Estimates, from a fitted model

Columns: ML-estimated fundamental gap [electron volts]; ML-estimated bulk modulus [GPa]
Li2Ga2SnSe6: 2.27, 30.1
Sr4ZrAs4: 1.00, 44.1
Mo0.73W0.27S0.62Se1.38: 1.66, 52
KGaS2: 3.65, 31.5
B1.7Ga0.3O3: 5.92, 73
NiZnGeSe4: 1.12, 47.8
hexagonal Mo0.5W0.5O2 (#194): 0.95, 240
Zn0.57Mg0.43WO4: 3.98, 159
In0.8Sb0.2GaS3: 2.69, 36.0
tetragonal K1.99Rb0.01PdBr4 (#123): 1.75, 13.0
SnSb0.9In1.1Te4: 0.46, 30.0
NH4F0.95Cl0.05: 7.77, 12.2
orthorhombic BaZnCl0.02OS0.98 (#63): 3.87, 66
Ga2Rb2Se6Si: 2.70, 20.2
GdB(SbS4)2: 2.04, 31.1
BaLa2SnS6: 1.79, 61
Cu3NaTi2O6: 2.29, 119
rhombohedral Mn0.1Cr0.9F3 (#167): 3.27, 29.2
Ca1.8Sr0.2Sn: 0.82, 35.7
Na3Mg(LaO2)5: 5.00, 96
KWPO6: 3.69, 60
Ba3Na3Nd4Sb3O15: 3.34, 70
Sn0.66Ca0.34Se: 0.99, 49.8
Ag3As7Pb6Se18: 1.12, 35.5